Predictions of a model fitted to DFT (not first-principles results):

ML-r2SCAN+rVV10 gives a-Si0.44C0.26O0.06H0.24 (2.008 g/cm3) (remark: a learned potential made the glass) a Young's modulus of 87 GPa.

ML-r2SCAN+rVV10 predicts that amorphous Si62La15Ca12Co11 oxynitride with 52% N (remark: a learned potential made the glass) has a Young's modulus of 121 GPa.

ML-r2SCAN+rVV10 gives a-Si0.62O0.06H0.32 (2.243 g/cm3) (remark: a learned potential made the glass) a Young's modulus of 88 GPa.

ML-r2SCAN+rVV10 gives a-SiAlOxNy (Si:Al = 59:41, O:N = 52:48) (remark: a learned potential made the glass) a Young's modulus of 176 GPa.

ML-r2SCAN+rVV10 predicts that a-Ge0.28As0.05Te0.67 (remark: a learned potential made the glass) has a Young's modulus of 21 GPa.

ML-r2SCAN meta-GGA predicts that a-Nb0.05Ge0.14P0.81 (remark: a learned potential made the glass; the modulus is about 15% above a fully relaxed glass's) has a Young's modulus of 54 GPa.

ML-r2SCAN+rVV10 predicts that a-Al0.63Te0.21W0.11Ba0.05O1.745 (remark: a learned potential made the glass) has a Young's modulus of 87 GPa.

ML-r2SCAN+rVV10 gives a-Si–C–H (6 at.% Si, 41 at.% C and 53 at.% H, 2.167 g/cm3) (remark: a learned potential made the glass) a Young's modulus of 172 GPa.

ML-r2SCAN meta-GGA gives a-Co0.42Si0.1P0.48 (remark: a learned potential made the glass; the modulus is about 15% above a fully relaxed glass's) a Young's modulus of 146 GPa.

ML-r2SCAN+rVV10 gives a-Zr0.45Bi0.39Si0.11Al0.05O1.78 (remark: a learned potential made the glass) a Young's modulus of 81 GPa.

ML-r2SCAN+rVV10 gives a-Hf0.63Ta0.31Ga0.06O2.125 (remark: a learned potential made the glass) a Young's modulus of 130 GPa.

ML-r2SCAN+rVV10 gives a-Te0.59B0.41O1.795 (remark: a learned potential made the glass) a Young's modulus of 46 GPa.

ML-r2SCAN+rVV10 gives amorphous Si64B32Mo4 oxide (remark: a learned potential made the glass) a Young's modulus of 48 GPa.

ML-r2SCAN+rVV10 gives a-Ti0.52Si0.28Zr0.2O2 (remark: a learned potential made the glass) a Young's modulus of 101 GPa.

ML-r2SCAN+rVV10 predicts that a-Ga0.76Hf0.24O1.62 (remark: a learned potential made the glass) has a Young's modulus of 122 GPa.

ML-r2SCAN meta-GGA predicts that Fe0.67Co0.09P0.24 metallic glass (remark: a learned potential made the glass; the modulus is about 15% above a fully relaxed glass's) has a Young's modulus of 152 GPa.